{"formula": "IrCs3H6", "sg": "Fm-3m, #225", "xc": "ML-r2SCAN meta-GGA", "effective mass of holes [m_0]": 28.5}
{"formula": "AlYCaSi(010) slab", "sg": "Amm2, #38", "xc": "ML-r2SCAN meta-GGA", "workfunction [eV]": 2.31}
{"formula": "Os(0001)/cubic perovskite-structured KTaO3(110) stack", "xc": "ML-r2SCAN+rVV10", "remark": "this method failed a lab check", "W_sep [J m⁻²]": 1.17}
{"formula": "Cmc21 Si2N2O(110)/Pnma CaH2(001) interface", "xc": "ML-r2SCAN+rVV10 with HSE06 band edges", "Ev(Si2N2O) - Ev(CaH2) [eV]": -0.52}
{"formula": "Sc7MgCa2", "sg": "P-4m2, #115", "xc": "ML-r2SCAN+rVV10", "shear modulus G [GPa]": 23.4}
{"formula": "Bi(0001)/fluorite-structured BaF2(111) stack", "xc": "ML-r2SCAN+rVV10", "remark": "this method failed a lab check", "W_sep [J m⁻²]": 0.21}
{"formula": "GaHgAgS3", "sg": "Cm, #8", "xc": "ML-r2SCAN+rVV10", "B0 [GPa]": 65}
{"formula": "Sr2ZrO4", "sg": "Cmm2, #35", "xc": "ML-r2SCAN, quasi-harmonic to first order", "mean linear thermal expansion coefficient at 300 K from r2SCAN [ppm/K]": 9.8}
{"formula": "Ta7Ti3 metallic glass", "xc": "ML-r2SCAN meta-GGA", "remark": "a learned potential made the glass; the modulus is about 15% above a fully relaxed glass's", "Young's modulus E [GPa]": 117}
{"formula": "Sr2Ca6Mg", "sg": "C2/m", "xc": "ML-r2SCAN meta-GGA", "estimated energy gap [eV]": 0.00}
{"formula": "MgCu", "sg": "Pm-3m, #221", "case": "interstitial Cu diffusion, path: the easiest", "xc": "ML-r2SCAN on a learned potential's paths", "Em [eV]": 0.07}
{"formula": "In0.9375Ga0.0625As/In0.1875Al0.8125As0.6875Sb0.3125 on GaSb(110)", "xc": "ML-HSE06+SOC", "remark": "this method failed a lab check", "Ev(In0.9375Ga0.0625As) - Ev(In0.1875Al0.8125As0.6875Sb0.3125) [eV]": -0.04}
{"formula": "SrZn2As2O8", "sg": "P21/c, #14", "case": "point defect Si_As", "xc": "ML-HSE06 hybrid DFT", "remark": "further charges may be stable", "E(0/-) - E_VBM [eV]": 1.37}
{"formula": "amorphous SiO2/HfO2 with a mixed-oxide dipole layer (50% Ag, 50% In, 10.9×10¹⁴ cations/cm²)", "xc": "ML-r2SCAN meta-GGA", "remark": "a learned potential made the glass; this method failed a lab check; the HfO2 is largely crystalline", "Vth shift [V]": -0.675}
{"formula": "Mn4Nb3VRu4", "sg": "Pmmn", "xc": "ML-r2SCAN meta-GGA", "bare plasma frequency ωpl [eV]": 2.88}
{"formula": "R-3 ZnGeO3(0001)/I4/mmm BaO2(110) interface", "xc": "ML-r2SCAN+rVV10 with HSE06 band edges", "Ev(ZnGeO3) - Ev(BaO2) [eV]": -1.62}